| crystal | space group | system | functional | result |
|---|---|---|---|---|
| tetragonal Sr<sub>4</sub>AgSi<sub>4</sub>N<sub>8</sub>F | P4nc | at T = 300 K | ML-r2SCAN meta-GGA | κ<sub>lat</sub> without phonon-isotope scattering 4.1 W/mK |
| YV3O9 | Cm | - | ML-r2SCAN meta-GGA | mean κ<sub>lat</sub> at 300 K with no phonon–isotope scattering (r2SCAN phonon BTE) 1.29 W/mK |
| monoclinic magnesium beryllium bromide (MgBeBr<sub>4</sub>) | P2<sub>1</sub>/c | - | ML-r2SCAN meta-GGA | mean κ<sub>lat</sub> at 300 K with no phonon–isotope scattering (r2SCAN phonon BTE) 0.74 W/mK |
| BaAu2NbS4 | I222 | at 300 K | ML-r2SCAN meta-GGA | κ<sub>lat</sub> without phonon-isotope scattering 0.72 W/mK |